Machine-learning estimates, not calculations

formula  theory  remark  work of separation W_sep [J/m2]
marcasite-type NiSb2 (101)/zinc-blende ZnTe (110)  ML-r²SCAN+rVV10  this method failed a lab check: work of separation  0.62
orthorhombic SrBi2Ta2O9 (100)/monoclinic Al2O3 (100)  ML-r²SCAN+rVV10  -  0.95
tetragonal HfSiS (001)/cubic InP (110)  ML-r²SCAN+rVV10  this method failed a lab check: work of separation  0.31
L12 CuAu3 (110)/cubic GaN (110)  ML-r²SCAN+rVV10  this method failed a lab check: work of separation  1.93
cubic Na2S (110)/rock-salt NaI (110)  ML-r²SCAN+rVV10  -  0.66
Pm-3n W(110) on P4/mbm V3B2(110)  ML-r²SCAN+rVV10  -  5.83
C2/c Cu6Sn5(110) on Pnma Sr2Sn(001)  ML-r²SCAN+rVV10  this method failed a lab check: work of separation  1.28
rock-salt NdTe (100)/cubic AgSbF6 (100)  ML-r²SCAN+rVV10  this method failed a lab check: work of separation  2.57
rhombohedral Bi2Te2Se (0001)/rhombohedral MnTiO3 (0001)  ML-r²SCAN+rVV10  -  0.44
pyrochlore Bi2Ru2O7 (111)/ε-GaSe (0001)  ML-r²SCAN+rVV10  this method failed a lab check: work of separation  0.61
Pb (001)–BiOCl (001) interface  ML-r²SCAN+rVV10  this method failed a lab check: a work of adhesion's change between two substrates  0.33
tetragonal CoGa3 (001)/fcc Cu (111)  ML-r²SCAN+rVV10  -  2.85
orthorhombic Pd7Se4 (010)/cubic YSb (100)  ML-r²SCAN+rVV10  -  1.82
monoclinic Pt3Si (11-1)/hexagonal YB2 (10-11)  ML-r²SCAN+rVV10  -  3.51
Cd(0001) on Al2O3(11−20) (corundum structure)  ML-r²SCAN+rVV10  this method failed a lab check: a work of adhesion's change between two substrates  0.52
B20 PdGa (100)/tetragonal Ta4N5 (001)  ML-r²SCAN+rVV10  -  1.81